Ca3Au3Ge (C2/m)
functional: ML-r2SCAN
energy of the lowest-lying plasmon: 11.1 eV

Ca₂Pd₄PtCo₃ (P4̄m2)
functional: ML-r2SCAN
energy of the lowest-lying plasmon: 9.5 eV